# Surrogate-model predictions for real and hypothetical materials (not simulated directly)

a-HfAlB (atomic ratio Hf:Al:B = 70:14:16) by ML-r2SCAN meta-GGA (remark: a learned potential made the glass; the modulus is about 15% above a fully relaxed glass's) -> Young's modulus 118 GPa
Ag2CaS2 (P-3m1), interstitial Na atom by an ML model of the study of a defect (r²SCAN, against HSE06's band edges) (remark: further charges may be stable) -> defect's formation energy in mid-gap, under the growth that favours it 1.3 eV
La2IrAgC (P4/mmm), (103) surface by ML-r2SCAN meta-GGA -> surface energy 1.1 J/m2
B4BiGa3O12 (R32) by ML-r2SCAN meta-GGA -> bulk modulus 188 GPa
non-crystalline La–Hf–O–N (22.3 at.% La, 16.1 at.% Hf, 53.6 at.% O and 8 at.% N) by ML-r²SCAN+rVV10 (remark: a learned potential made the glass) -> density 7.5 g/cm³
a-FeZrB (atomic ratio Fe:Zr:B = 71:14:15) by ML-r2SCAN meta-GGA (remark: a learned potential made the glass; the modulus is about 15% above a fully relaxed glass's) -> Young's modulus 139 GPa
BiS6ScY2 (P1), Sm on the Y site by an ML model of the study of a defect (r²SCAN, against HSE06's band edges, with one trapped carrier's self-interaction removed) (remark: further charges may be stable) -> defect's formation energy in mid-gap, under the growth that favours it 0.1 eV
non-crystalline GeAsTeSe (atomic ratio Ge:As:Te:Se = 31:16:42:11) by ML-r2SCAN meta-GGA (remark: a learned potential made the glass) -> static dielectric constant 21
CdCl10Rb2SnTl2 (Pbam) by ML-r²SCAN+rVV10 -> mean electron mass 1.2 m_e
La2Pd4SiSn3 (P-4m2) by ML-r2SCAN meta-GGA -> estimated band gap 0.0 eV
AgRuY2 (Fm-3m) by ML-r2SCAN meta-GGA -> energy of formation -0.3 eV/atom
ordered Sn0.5Si0.5S2 (I-4), antisite S on the Si sublattice by ML-DD-RSH-CAM (remark: further charges may be stable) -> transition level above valence band (0/-1) 2.7 eV
non-crystalline AsTe (atomic ratio As:Te = 51:49) by ML-r²SCAN+rVV10 (remark: a learned potential made the glass) -> Young's modulus 20 GPa
ErAs(100) (Fm-3m)/InNbO4(110) (P2/c) contact by ML-r²SCAN+rVV10 with HSE06 band edges (remark: this method failed a lab check; 4f levels left out) -> electron barrier 0.9 eV
HfO8Sr6 (Fm-3m) by ML-PBE0 -> static permittivity 14
CsRbSe3Sn (P21/c) by ML-HSE06 hybrid DFT -> estimated band gap 2.7 eV